La₂AgAl₃ in Fmmm
functional: ML-DFT-r2SCAN
intensity reflection coefficient at 550 nm: 50.8 %